| Crystal | Symmetry | Functional | Refractive index at 589 nm (E ⊥ c) |
|---|---|---|---|
| Rb3Nb3Si2O13 | P-62m, hexagonal | ML-r2SCAN shifted to the HSE06 gap | 2.0 |
| CsScTe2 | P63/mmc, hexagonal | ML-r2SCAN+rVV10 shifted to the HSE06 gap | 3.3 |